Machine-learning estimates for real and hypothetical materials (not calculations).

Q: What does ML-DFT-HSE06 give for BaZn3IrRh3S16 (space group R-3m, #166)?
A: The predicted bandgap energy is 1.49 eV.

Q: What does ML-DFT-r2SCAN give for TiNb2Pd (space group I4/mmm)?
A: The plasma energy is 4.58 eV.